Estimated by a model fitted to DFT

TaC, Y_C bound to a nearest-neighbour C vacancy, rock-salt | surrogate r2SCAN | diffusion barrier 4.2 eV
BN (P63/mmc), Nb interstitial in the +2 charge state, hexagonal | surrogate r2SCAN | diffusion barrier 0.68 eV